Surrogate-model predictions for possibly hypothetical materials (not calculations):

Dy3NiAlS7 (P63) (at 300 K) was studied in ML-DFT-r2SCAN, where its lattice contribution to thermal conductivity in the isotopically pure limit equals 1.7 W/m-K.
Li2MgSiO4 (Pc) (at 300 K) was studied in ML-DFT-r2SCAN, where its lattice contribution to thermal conductivity in the isotopically pure limit equals 16 W/m-K.
Within ML-DFT-r2SCAN, Al12Cd4Ga2SeO24 (C2) is found to have a r2SCAN-BTE orientationally averaged lattice thermal conductivity at 300 K in the isotopically pure limit of 8 W/m-K.
LaSc3Se6 (C2/m) (temperature: 300) was studied in ML-DFT-r2SCAN, where its r2SCAN-BTE orientationally averaged lattice thermal conductivity at 300 K in the isotopically pure limit equals 3.0 W/m-K.
Within ML-DFT-r2SCAN, Ba2ZnGe3O6 (Fmmm) (at 300 K) is found to have a lattice contribution to thermal conductivity in the isotopically pure limit of 1.9 W/m-K.
CuAsO3F (P-1) (at 300 K) was studied in ML-DFT-r2SCAN, where its lattice contribution to thermal conductivity in the isotopically pure limit equals 5 W/m-K.
Within ML-r²SCAN+rVV10, Mg3Al2ZnTe4Se3 (Cc) (at 300 K) is found to have a lattice contribution to thermal conductivity in the isotopically pure limit of 6 W/m-K.
Within ML-DFT-r2SCAN, HfAl3ZnIn2N7 (P-43m) (at 300 K) is found to have a lattice contribution to thermal conductivity in the isotopically pure limit of 45 W/m-K.
Within ML-DFT-r2SCAN, Ca4Fe7Te7O3 (I4/m) (at 300 K) is found to have a lattice contribution to thermal conductivity in the isotopically pure limit of 1.3 W/m-K.
Within ML-DFT-r2SCAN, BaMg3Zn2Sb2O12 (Pm) (at 300 K) is found to have a lattice contribution to thermal conductivity in the isotopically pure limit of 3 W/m-K.
ordered Sr0.5Ca0.5Ga2S4 (Imm2) (at 300 K) was studied in ML-DFT-r2SCAN, where its lattice contribution to thermal conductivity in the isotopically pure limit equals 1.3 W/m-K.
Within ML-r²SCAN+rVV10, K2AuNbS4 (Fddd) is found to have a r2SCAN-BTE orientationally averaged lattice thermal conductivity at 300 K in the isotopically pure limit of 0.5 W/m-K.
BaSb2B2O7 (R32) was studied in ML-DFT-r2SCAN, where its r2SCAN-BTE orientationally averaged lattice thermal conductivity at 300 K in the isotopically pure limit equals 2.0 W/m-K.
ScZnPS (P3m1) (at 300 K) was studied in ML-r²SCAN+rVV10, where its lattice contribution to thermal conductivity in the isotopically pure limit equals 8 W/m-K.
Rb2Ni2PdS4 (Fmmm) (at 300 K) was studied in ML-r²SCAN+rVV10, where its lattice contribution to thermal conductivity in the isotopically pure limit equals 2.7 W/m-K.
Within ML-r²SCAN+rVV10, Sn3SSe2 (Pnma) (temperature: 300) is found to have a r2SCAN-BTE orientationally averaged lattice thermal conductivity at 300 K in the isotopically pure limit of 1.4 W/m-K.